a-(MgO)0.473(SiO2)0.343(B2O3)0.118(Al2O3)0.065 was studied in ML-r2SCAN+rVV10 (remark: a learned potential made the glass), where its Young's modulus of elasticity equals 89 GPa. Rh2P (111)/YInO3 (11-20) was studied in ML-r2SCAN+rVV10 (remark: this method failed a lab check), where its work of separation per unit area equals 1.37 J/m². Within ML-r2SCAN with HSE06 band edges, HfGa3 on top of ZnS (001) (remark: this method failed a lab check) is found to have a barrier height Φ_Bn of 1.09 eV. The (012) facet of barium titanium sulfide (Ba2TiS4) (space group P21/m, no. 11) (from the bulk band edges) was studied in ML-r2SCAN+rVV10, where its IP equals 5.10 eV. a-Al0.82Si0.18O1.098N0.328 was studied in ML-r2SCAN+rVV10 (remark: a learned potential made the glass), where its formation energy E_f equals -2.69 eV atom⁻¹. Within ML-r²SCAN, RhSi on top of GaSb (001) is found to have a specific interface energy γ_i of 0.99 J/m². Within ML-r²SCAN, SmGdMgTiO6 (space group P-3m1, no. 164) is found to have an electronic part of the relative permittivity at the r²SCAN level of 4.65. the Al-Pd-Cu compound Al2Pd2Cu3 (space group C2/m, no. 12) was studied in ML-r²SCAN, where its bulk elastic modulus equals 154 GPa. ordered Zn7In0.5Ga1.5O10 (space group P2/m, no. 10) was studied in ML-r2SCANh, where its predicted electronic band gap equals 2.30 eV. Within ML-r2SCAN and r2SCAN+rVV10, spinel La2CdSe4 is found to have a static k value of 14.3. Interstitial Hf in Y16Hf15GeO56 (space group R-3m) was studied in ML-HSE (remark: further charges may be stable), where its (0/-) charge transition level above the VBM equals 4.57 eV. Within ML-r2SCAN+rVV10, Cu (111) deposited on TiSi2 (010) (C49 structure) (remark: this method failed a lab check) is found to have an interface separation energy of 3.05 J/m². Within ML-r2SCAN+rVV10, the (010) facet of magnesium zinc selenide (MgZn2Se3) (space group Cmc21, no. 36) is found to have an IP of 6.29 eV. the interface between a-Sr0.7Al0.3O0.84N0.21 and GaN was studied in ML-r2SCAN with hybrid band edges (remark: a learned potential made the glass; this method failed a lab check), where its conduction-band offset ΔE_c (insulator relative to the semiconductor) equals 0.91 eV. The (110) facet of CaTeF6 (space group Fdd2, no. 43) (from the bulk band edges) was studied in ML-r²SCAN, where its IP equals 8.66 eV. diiron nickel tetraoxide (space group Imma, no. 74) was studied in ML-r2SCAN+U (remark: without LO-TO splitting), where its ω_max(Γ) equals 690 cm⁻¹. Within ML-r2SCAN+D3, a-Si5Sb24S71 (remark: a learned potential made the glass) is found to have a predicted band gap (tail states excluded) of 1.64 eV. Within ML-HSEsol, Ba5O2(AsO3)(AsO4) (space group P21) is found to have a formation energy of -2.47 eV atom⁻¹. NaF (100)/orthorhombic perovskite BaTiO3 (010), coincidence cell 3 was studied in ML-r2SCAN+rVV10 (remark: this method failed a lab check), where its work of separation per unit area equals 0.50 J/m². amorphous Si48Ni52 at 2.184 g/cm³ was studied in ML-r²SCAN (remark: a learned potential made the glass), where its static relative permittivity ε_r equals 15.7. ordered Cd0.75Mg0.25S (space group Pmn21, no. 31) was studied in ML-HSE, where its predicted electronic band gap equals 2.74 eV. Within ML-r2SCAN+U, Sr2SbTcS6 (space group R-3) is found to have a G of 24.3 GPa. Within ML-r²SCAN, the (110) surface of In24Fe2Co7Ni14Ru (space group F-43m) is found to have a work function of 4.46 eV. Within ML-r²SCAN, a neutral sulfur vacancy defect in gallium monosulfide (space group Pnnm, no. 58) (S-rich) is found to have a defect formation enthalpy ΔH_f of 3.07 eV. Within an ML model of a learned potential, a-Si16As27Sb17Te40 is found to have a ρ_mass of 5.03 g/cc. Within ML-r2SCAN+rVV10 with HSE06 band edges, Pbam PbZrO3(001) on Fd-3m Si(100) is found to have a valence band discontinuity ΔE_v (positive if higher in the film) of -2.52 eV. Within ML-r²SCAN, CaCoAsH (space group P4/nmm, no. 129) is found to have a formation energy of -0.69 eV atom⁻¹. Within ML-r²SCAN, Sr3Tl6AgAsS7 (space group P-1, no. 2) is found to have a static k value of 27.3. Zinc at an interstitial site in cadmium pyrotantalate (space group Fd-3m, no. 227) was studied in an ML model of the study of a defect (r2SCAN, against HSE06's band edges) (remark: further charges may be stable), where its E_form (mid-gap Fermi level, growth conditions favoring the defect) equals -0.75 eV. hafnium tantalum germanide (HfTa11Ge6) (space group P6/mmm, no. 191) was studied in ML-r²SCAN, where its bulk elastic modulus equals 202 GPa. the Ta-Nb-Ru compound Ta2Nb2Ru (space group I4/mmm, no. 139) was studied in ML-r²SCAN, where its bare plasma frequency ω_pl equals 5.46 eV. Within ML-r2SCAN with HSE06 band edges, C on N's site in CaSiN2 (space group Pbca) (in the growth that favours it most) (remark: further charges may be stable) is found to have a formation energy with the Fermi level at midgap of 1.30 eV.